Surrogate-model predictions

Within ML-r2SCAN+rVV10, the bcc Na(100)/cubic GaSb(100) interface (remark: this method failed a lab check: work of separation) is found to have a separation work of 1.16 J/m^2.
Within ML-r2SCAN+rVV10, the tetragonal CuInS₂(101)/cubic PbTiO₃(110) interface is found to have a separation work of 0.73 J/m^2.
the hexagonal C(0001)/rhombohedral Sr₂NBr(101̄1) interface was studied in ML-r2SCAN+rVV10 (remark: this method failed a lab check: work of separation), where its separation work equals 0.32 J/m^2.
Within ML-r2SCAN+rVV10, the cubic RuAl(110)/tetragonal LaOF(100) interface (remark: this method failed a lab check: work of separation) is found to have a separation work of 1.25 J/m^2.
Within ML-r2SCAN+rVV10, Ir(001)/OsB₂(210) (ruthenium diboride type) (remark: this method has passed no lab check, and failed one on pairs that react) is found to have an ideal work of separation (W_sep) of 4.37 J/m^2.
Within ML-r2SCAN+rVV10, the cubic HoTl(100)/cubic Yb(111) interface is found to have a separation work of 2 J/m^2.
Within ML-r2SCAN+rVV10, Co(0001) on Li2CO3(001) (zabuyelite structure) (remark: this method failed a lab check: a work of adhesion's change between two substrates) is found to have an ideal work of separation (W_sep) of 0.42 J/m^2.
the α2-Ti₃Al(101̄0)/monoclinic Ga₂O₃(100) interface was studied in ML-r2SCAN+rVV10 (remark: this method failed a lab check: work of separation), where its separation work equals 2.23 J/m^2.
the tetragonal Ni₃P(110)/rhombohedral KPrS₂(101̄4) interface was studied in ML-r2SCAN+rVV10 (remark: this method failed a lab check: work of separation), where its separation work equals 0.98 J/m^2.
the L12 NbRh₃(100)/tetragonal Hf₃Ge₂(110) interface was studied in ML-r2SCAN+rVV10, where its separation work equals 4.97 J/m^2.
Fm-3m Cu(100) on Fm-3m AcH2(110) was studied in ML-r2SCAN+rVV10, where its separation work equals 1.56 J/m^2.
Within ML-r2SCAN+rVV10, Au(001)/Al-terminated Ti₃AlC₂(0001) (312 MAX type) (remark: this method has passed no lab check, and failed one on pairs that react) is found to have an ideal work of separation (W_sep) of 3.15 J/m^2.